# Approximate values from a learned model for materials that may not exist (not first-principles results)

Within an ML model of a learned potential, amorphous Si65Sr25Sc10 oxide is found to have a density of 3.00 g/cm³.

Al/Ti-doped SiO2 glass (18 cation % Al and 6 cation % Ti) was studied in an ML model of a learned potential, where its density equals 2.26 g/cm³.

Within an ML model of a learned potential, germanium-arsenic-selenium-sulfur glass (10 at.% Ge, 31 at.% As, 53 at.% Se and 6 at.% S) is found to have a density of 4.03 g/cm³.

Within an ML model of a learned potential, germanium-tellurium glass (48 at.% Ge and 52 at.% Te) is found to have a density of 5.45 g/cm³.

Si-Al-La-O glass (cation ratio Si:Al:La = 65:30:5) was studied in an ML model of a learned potential, where its density equals 2.55 g/cm³.

silicon-arsenic-selenium glass (9 at.% Si, 36 at.% As and 55 at.% Se) was studied in an ML model of a learned potential, where its density equals 3.91 g/cm³.

Within an ML model of a learned potential, amorphous Ti52Y27Si21 oxide is found to have a density of 4.18 g/cm³.

Within an ML model of a learned potential, germanium-arsenic-tellurium-selenium glass (20 at.% Ge, 42 at.% As, 16 at.% Te and 22 at.% Se) is found to have a density of 4.70 g/cm³.

Within an ML model of a learned potential, silicon-tellurium-sulfur glass (15 at.% Si, 9 at.% Te and 76 at.% S) is found to have a density of 2.27 g/cm³.

Si26Ta8.2O51.9N13.8 glass was studied in an ML model of a learned potential, where its density equals 3.70 g/cm³.

amorphous Si52Sc24La24 oxynitride with 27% N was studied in an ML model of a learned potential, where its density equals 4.02 g/cm³.

Within an ML model of a learned potential, arsenic-sulfur glass (12 at.% As and 88 at.% S) is found to have a density of 2.25 g/cm³.

amorphous Ge41Te59 was studied in an ML model of a learned potential, where its density equals 5.44 g/cm³.

germanium-silicon-selenium glass (38 at.% Ge, 26 at.% Si and 36 at.% Se) was studied in an ML model of a learned potential, where its density equals 4.10 g/cm³.

Si24.9Sr13.4O58.6N3.1 glass was studied in an ML model of a learned potential, where its density equals 3.18 g/cm³.

Within an ML model of a learned potential, amorphous As38Ge18Si10Te31Se3 is found to have a density of 4.78 g/cm³.

Si-Mg-O glass (cation ratio Si:Mg = 73:27) was studied in an ML model of a learned potential, where its density equals 2.36 g/cm³.

gallium-germanium-selenium-sulfur glass (17 at.% Ga, 27 at.% Ge, 11 at.% Se and 45 at.% S) was studied in an ML model of a learned potential, where its density equals 3.68 g/cm³.

Within an ML model of a learned potential, amorphous Se57Al36Mg7 oxynitride with 10% N is found to have a density of 3.47 g/cm³.

Within an ML model of a learned potential, Si19.9Ta14.4O45.3N20.4 glass is found to have a density of 4.81 g/cm³.

amorphous Ge34Si13S31Te22 was studied in an ML model of a learned potential, where its density equals 3.73 g/cm³.

Within an ML model of a learned potential, Si34.7Y3O39.3N23.1 glass is found to have a density of 2.82 g/cm³.

Within an ML model of a learned potential, aluminum-germanium-tellurium-selenium glass (11 at.% Al, 31 at.% Ge, 25 at.% Te and 33 at.% Se) is found to have a density of 4.70 g/cm³.

Within an ML model of a learned potential, gallium-tellurium-selenium glass (7 at.% Ga, 69 at.% Te and 24 at.% Se) is found to have a density of 5.44 g/cm³.